# Values estimated by a neural network for materials that may not exist

With ML-r2SCAN+rVV10, we obtain for Rb3ScBr6 in #14 (remark: without LO-TO splitting) a highest optical phonon frequency at Γ of 240 1/cm.
With ML-G0W0 with spin-orbit coupling, we obtain for Ca4Zr3SnS11 in #15 an estimated energy band gap of 1.74 eV.
With ML-r²SCAN, we obtain for Rb2Mn4U6S17 in #128 an electron effective mass m* of 6.2 mₑ.
With ML-r²SCAN, we obtain for TiCuGeAs in #129 an estimated energy band gap of 0.00 eV.
With ML-r2SCAN+rVV10 with HSE06 band edges, we obtain for the KCl(100)/LaCuOSe(102) interface an Ev(KCl) - Ev(LaCuOSe) of -3.73 eV.
Calculations on V5Si3 on top of BeTe(110) with ML-r²SCAN yield an areal energy density of the interface of 1.80 J m⁻².
Calculations on Si0.28125Ge0.71875/Si0.40625Ge0.53125Sn0.0625 on Si0.875Ge0.125(001) with ML-HSE06 with spin–orbit coupling (remark: this method failed a lab check) yield an Ev(Si0.28125Ge0.71875) - Ev(Si0.40625Ge0.53125Sn0.0625) of -0.02 eV.
Calculations on TaRh2(010) in #65 with an ML model of the study of adsorption in HSE06 (starting from r2SCAN's structures) yield an adsorption energy E_ads of O at the HSE06 level of -0.99 eV.
Calculations on melt-quenched amorphous La-Zr-O (cation ratio La:Zr = 84:16) with ML-r2SCAN+rVV10 (remark: a learned potential made the glass) yield a formation energy of -3.69 eV per atom.
Calculations on NiMg3(010) in #65 with ML-r²SCAN yield a surface formation energy of 0.81 J m⁻².
With ML-r2SCAN+rVV10 with HSE06 band edges, we obtain for the AlP(110)/Ca3SiO(001) interface an Ev(AlP) - Ev(Ca3SiO) of -1.87 eV.
With an ML model of the study of adsorption in HSE06+D4 (starting from r2SCAN's structures), we obtain for LiBa2Zn16(11-20) in #160 a ΔE_ads(OH) at the HSE06-D4 level of -1.42 eV.